Calculated results with some random noise added

Within approximate HSE06, the nearest-neighbour pair of La occupying one Hf site and a single W atom replacing Hf in monoclinic HfO2 is found to have a complex binding energy, La_Hf(-1) + W_Hf(+2) → La_Hf–W_Hf(+1) of 0.94 eV.
Within approximate HSE06, substitutional Sn on the Si sublattice beside Mg in place of one Si atom in alpha-quartz SiO2 (remark: the host may rearrange around Mg_Si–Sn_Si(0); the host may rearrange around Mg_Si(0)) is found to have a binding energy for all-neutral constituents of 1.83 eV.